Estimates, from a fitted model

compound | ML-estimated melting temperature [K]
GeV2O6 = 1667
LaGaBHO4 = 1216
Ce3GeTe6S2 = 1452
CsTb2Na3Te5 = 1340
Li7GdSn2Ru = 1086
Co5Si3 = 1584
EuSeF = 1618
Gd2.96Nd0.04Ga5O12 = 2034